Estimates for ideal, clean interfaces

| compound | theory | W$_{sep}$ [J m⁻²] |
|---|---|---|
| hexagonal MoC (10$\bar{1}$0) grown on orthorhombic Y$_3$Ge$_5$ (010) | estimated r2SCAN+rVV10 | 2.72 |
| rhombohedral perovskite LaCuO$_3$ (11$\bar{2}$0) grown on hexagonal Zn (0001) | estimated r2SCAN+rVV10 | 1.83 |